Rough figures, taken from calculations and perturbed at random

1. ordered Hf0.5Zr0.5O2 (Pc, #7), (C(O)–F(O)) defect complex, modeled as an ordered alloy: approximate HSE binding energy (positive if they attract) (C_O(0) + F_O(+1) → C_O–F_O(+1)) 0.6 eV
2. HfSiO4 (I41/amd), Ni migration by the interstitial mechanism, zircon-type, charge +2, unpaired electrons: 2: approximate r²SCAN migration barrier (along [0 0 1]) 1.18 eV
3. 4H-SiC (P63mc, #186), (Be(Si)–S(C)) defect complex: approximate HSE binding energy (positive if they attract) (Fermi level at the conduction band's bottom) 2.51 eV
4. ferroelectric orthorhombic HfO2, (Sc(Hf)–Y(Hf)) defect complex: approximate HSE (remark: the host may rearrange around Sc_Hf–Y_Hf(0)) transition level above valence band (0/-2) 1.46 eV
5. C-type Y2O3, (H(i)–O(i)) defect complex: approximate HSE binding energy (positive if they attract) (H_i(+1) + O_i(0) → H_i–O_i(+1)) -0.09 eV
6. sapphire (Al2O3), (C(O)–La(Al)) defect complex: approximate HSE (remark: C_O–La_Al(+6) may not be converged; the host may rearrange around C_O–La_Al(+6); C_O(+6) may not be converged) binding energy (positive if they attract) (Fermi level at the valence band's top) 1.57 eV
7. β-Ga2O3, (C(O)–F(O)) defect complex: approximate HSE (remark: C_O–F_O(+6) may not be converged; C_O–F_O(+5) may not be converged) transition level above valence band (+6/+5) 0.63 eV
8. rutile TiO2, interstitial Zn diffusion, q=+2: approximate r²SCAN migration barrier (along [0 0 1]) 0.11 eV
9. monoclinic ZrO2 (P21/c, #14), (Ti(Zr)–Y(Zr)) defect complex: approximate HSE (remark: the host may rearrange around Ti_Zr–Y_Zr(+1); the host may rearrange around Ti_Zr(+2); the host may rearrange around Y_Zr(+1)) binding energy (positive if they attract) (Fermi level at the host's own trapped hole's level) 0.12 eV
10. 2H-AlN, (Ca(Al)–V(N)) defect complex: approximate HSE binding energy (positive if they attract) (Ca_Al(-1) + v_N(+1) → Ca_Al–v_N(0)) 1.48 eV
11. h-BN, (Be(B)–C(N)) defect complex: approximate HSE binding energy (positive if they attract) (Be_B(-1) + C_N(0) → Be_B–C_N(-1)) -0.78 eV
12. zinc blende GaAs, interstitial La diffusion, q=+3: approximate HSE migration barrier (in all three dimensions) 1.68 eV